Estimates, from a fitted model

compound | ML-estimated heat of formation [eV/atom]
Ni1 V2 = -0.12
CdCoBr4 = -0.86
B1 H6 Na3 = -0.30
Sn0.896Si0.0996Te (Fm-3m) = -0.27
Fe1 Zr1 = -0.19
Cu2 Sr1 = -0.06
Al1 La1 Pt4 = -0.98
Ca1 Pb6 = -0.23
Be1 Cl4 Li2 = -1.96
diphosphorus trisulfide (P2S3) (P21/c) = -0.25
Nb2 O10 Sn5 = -1.99
Os1 Sb3 = -0.19
Ni1 Pt1 Rb2 S1 Se2 = -0.81
Sr4Sn3 = -0.69
Se4Li = -0.35
Ta5Ge3 = -0.40
Au2 Y1 (P63/mmc) = -0.81
Sc0.2Y0.8H2.9 (P-3c1) = -0.61
Sc3InTe6 = -1.15
S4 Sn1 Zn2 = -0.79
Ba2 Ge1 H14 Sr3 = -0.50
As1 C1 Gd1 O5 = -2.27
Ga1 H6 K3 = -0.27
AgSnSN = -0.06